- MgNiMnO4 (space group P-1), at 300 K: ML-r2SCAN+U isotopically pure lattice thermal conductivity 20.5 W/(m K)
- cubic Sr8AlPO13 (space group I-43m), 300 K: ML-DFT-r2SCAN isotopically pure lattice thermal conductivity 1.50 W/(m K)
- trigonal GaSiCN (space group P3m1): ML-r2SCAN+rVV10 mean lattice thermal conductivity with one isotope of each element at 300 K by the Boltzmann equation in r2SCAN 245 W/(m K)
- MgBe5CdS6 (space group P1), temperature: 300: ML-DFT-r2SCAN mean lattice thermal conductivity with one isotope of each element at 300 K by the Boltzmann equation in r2SCAN 10.7 W/(m K)